Compound & Symmetry & Case & Method & Remark & Energy of formation for net charge -1 with the electron chemical potential at the VBM [eV] \\
\hline
Ag₂HgGeTe₂S₂ & C2 & Vac_S, in the growth that favours it most & ML-r²SCAN+rVV10 with HSE06 band edges & further charges may be stable & 1.7 \\